# Predictions of a model fitted to DFT

When amorphous Sn57Ga34Zn9 oxide is calculated with ML-r2SCAN (remark: a learned potential made the glass), the static relative permittivity is 14.
We ran ML-HSE06 on triclinic Ag2Rb2S3SeZr (space group No. 1) and found that its estimated band gap is 2.8 eV.
We ran ML-r2SCAN on ZrZn2 on Si(001) and found that its interface energy E_int is 0.3 J m-2.
When Ti at infinite dilution in fcc Rh is calculated with ML-r2SCAN, the dissolution energy from the elemental solute is -2.7 eV.
We ran ML-r2SCAN with HSE06 band edges on FeB4 on a GaN (10-10) substrate (remark: this method failed a lab check) and found that its n-type barrier height is 0.7 eV.
We ran ML-HSE06 on monoclinic LaMgO6SbSr (space group No. 7) and found that its estimated band gap is 5.6 eV.
We ran ML-r2SCAN+rVV10 with HSE06 band edges on a monoclinic NiWO4 (010)/tetragonal PbTiO3 (100) junction and found that its valence band offset (NiWO4 relative to PbTiO3) is -1.3 eV.
When K on Ba's site in BaZn2(AsO4)2 (space group P21/c) is calculated with ML-DD-RSH-CAM (remark: further charges may be stable), the trap level Et − Ev (0/-1) is 2.6 eV.
We ran ML-r2SCAN on trigonal AlGdTe2 (space group No. 156) and found that its estimated band gap is 0.4 eV.
We ran ML-r2SCAN+rVV10 on orthorhombic OPdS13Sb2W3 (space group No. 65) and found that its estimated band gap is 0.6 eV.
We ran ML-r2SCAN on rhombohedral AsBa3LiO6 (space group No. 167) and found that its ΔEf is -2.5 eV/atom.
When YAg4VSb2Te8 (space group C2/m) is calculated with ML-r2SCAN, the incompressibility is 50 GPa.
We ran ML-r2SCAN on a (10-10)-oriented surface of hexagonal Mo3TaZn6 (space group No. 193) and found that its E_surf is 2.0 J m-2.
When orthorhombic F3OW (space group No. 19) is calculated with ML-HSE06, the ion-clamped dielectric constant is 3.8.
We ran ML-r2SCAN on tetragonal BiCa2Pd4Sb3 (space group No. 115) and found that its elastic shear modulus is 15 GPa.
When BiTi in contact with amorphous ZrO2 is calculated with ML-r2SCAN (remark: a learned potential made the glass; this method failed a lab check), the eWF is 3.8 eV.
When the Cs_Mn + Mn_Cs antisite pair in tetragonal Cl5CsMn2 (space group No. 140) (charge: 0) is calculated with ML-r2SCAN+rVV10, the formation energy of a close antisite pair is 1.9 eV.
When orthorhombic GaMg2N4V (space group No. 31) is calculated with ML-r2SCAN (remark: without LO-TO splitting), the highest-frequency Γ mode without LO–TO splitting is 836 1/cm.
We ran ML-r2SCAN on triclinic Mo4Na5O17VZr2 (space group No. 2) and found that its average electron effective mass is 2.4 m_0.
We ran ML-HSE06 on a vacant phosphorus site (Va_P) in orthorhombic P2Si (space group No. 55) (remark: further charges may be stable) and found that its trap level Et − Ev (0/-1) is 1.1 eV.
We ran ML-r2SCAN on monoclinic Ag2AsNaS4 (space group No. 5) and found that its average lattice thermal conductivity κL at 300 K without isotope scattering (Boltzmann transport equation, r2SCAN) is 0.4 W m⁻¹ K⁻¹.
We ran ML-HSE06 with spin–orbit coupling on the interface of In0.6875Al0.25Ga0.0625As with In0.125Al0.875As, coherently strained to (001)-oriented GaAs (remark: this method failed a lab check) and found that its valence band offset (In0.6875Al0.25Ga0.0625As relative to In0.125Al0.875As) is 0.5 eV.
We ran ML-r2SCAN on triclinic Bi12NbO28Sb3 (space group No. 2) and found that its average electron effective mass is 1.1 m_0.
We ran ML-r2SCAN with HSE06 band edges on a tungsten-on-antimony substitution (W_Sb) in tetragonal PSbZn (space group No. 76) (remark: further charges may be stable) and found that its trap level Et − Ev (+1/0) is 0.4 eV.
We ran ML-r2SCAN+rVV10 on amorphous Zn77Sn11Al8Nb4 oxide (remark: a learned potential made the glass) and found that its mass density ρm is 5.5 g/cm^3.
We ran ML-r2SCAN+rVV10 on a (22-1)-oriented surface of monoclinic Cs2S4Te (space group No. 12) and found that its E_surf is 0.3 J m-2.
When rhombohedral Nb2O11P2Sr (space group No. 166) is calculated with ML-r2SCAN, the average electron effective mass is 1.0 m_0.
We ran ML-r2SCAN with HSE06 band edges on LaPd5 on Si(001) (remark: this method failed a lab check) and found that its n-type barrier height is 0.6 eV.
We ran ML-PBEsol on Cd2HgS3 (space group P42/nmc) and found that its incompressibility is 59 GPa.
When a (11-22)-oriented surface of hexagonal Be3LaSi2 (space group No. 191) is calculated with ML-r2SCAN, the electron work function is 3.7 eV.
When Fm-3m CoSi2(110) on P-4m2 AlInP2(100) [zincblende (110)] is calculated with ML-r2SCAN+rVV10 with HSE06 band edges (remark: this method failed a lab check), the n-type barrier height is 0.9 eV.
We ran ML-r2SCAN on a (0001)-oriented surface of trigonal AsBiO6Ti (space group No. 149) and found that its E_surf is 0.7 J m-2.